Surrogate-model predictions

According to ML-estimated HSE06, Te on Ge's site next to a vacancy of Ge in diamond-cubic Ge in Fd-3m has a binding energy (positive if they attract) (between neutral defects) of 3.06 eV.
At the ML-predicted r²SCAN level, As diffusing interstitially in α-quartz SiO2 (q=+3) shows a migration barrier of 0.57 eV.